Surrogate-model predictions

## monoclinic HfO₂, Ca-Be pair (Ca_Hf–Be_Hf)
surrogate hybrid DFT (HSE06) results
pair binding energy for Be_Hf (q = +1) + Ca_Hf (q = 0) ⇌ (Be_Hf-Ca_Hf) (q = +1) (isolated defects minus complex): 1.53 eV

## InGaZnO₄ (indium gallium zinc oxide) (space group No. 10), Mn-Al pair (Mn_Zn–Al_Ga), ordered alloy
estimated hybrid DFT (HSE06) results
pair binding energy for n-type limit, EF = Ec (isolated defects minus complex): -0.01 eV

## 4H-SiC, N hopping between interstitial positions, 3+ charge state
ML-estimated DFT (r2SCAN) results
migration barrier: 1.59 eV

## α-Al2O3 (space group R-3c), Zr on Al's site next to interstitial Be
surrogate hybrid DFT (HSE06) results
remark: shallow levels aren't counted
(+/0) defect level above the top of the valence band: 6.22 eV

## HfSiO4 (space group I41/amd), Sr migration by the interstitial mechanism, zircon-type, charge +2
surrogate DFT (r2SCAN) results
migration barrier: 0.4 eV

## wurtzite AlN (space group No. 186), N-Ca pair (Nᵢ–Ca_Al)
ML-hybrid DFT (HSE06) results
pair binding energy for Ca_Al (q = -1) + Nᵢ (q = -3) ⇌ (Ca_Al-Nᵢ) (q = -4) (isolated defects minus complex): -0.8 eV

## β-Ga₂O₃, vacancy-B pair (V_Ga–B_Ga)
surrogate hybrid DFT (HSE06) results
pair binding energy for B_Ga (q = 0) + V_Ga (q = -2) ⇌ (B_Ga-V_Ga) (q = -2) (isolated defects minus complex): 0.48 eV

## wurtzite GaN, Cr-vacancy pair (Crᵢ–V_N)
ML-hybrid DFT (HSE06) results
pair binding energy for V_N (q = 0) + Crᵢ (q = 0) ⇌ (V_N-Crᵢ) (q = 0) (isolated defects minus complex): 2.5 eV

## zincblende Si₀.₅Ge₀.₅ (space group No. 216), Na-Sc pair (Naᵢ–Sc_Si), ordered alloy
ML-predicted hybrid DFT (HSE06) results
pair binding energy for Sc_Si (q = -1) + Naᵢ (q = +1) ⇌ (Sc_Si-Naᵢ) (q = 0) (isolated defects minus complex): 0.52 eV

## monoclinic ZrO₂, Ga-Ag pair (Ga_Zr–Ag_Zr)
ML-predicted hybrid DFT (HSE06) results
remark: shallow levels aren't counted
(2-/3-) defect level above the top of the valence band: 2.18 eV

## C-type Y₂O₃, W-Sb pair (W_Y–Sb_Y)
ML-predicted hybrid DFT (HSE06) results
pair binding energy for Sb_Y (q = 0) + W_Y (q = 0) ⇌ (Sb_Y-W_Y) (q = 0) (isolated defects minus complex): 0.77 eV

## diamond cubic Si, Sb-Pd pair (Sb_Si–Pd_Si)
ML-predicted hybrid DFT (HSE06) results
remark: shallow levels aren't counted
(0/-) defect level above the top of the valence band: 1.01 eV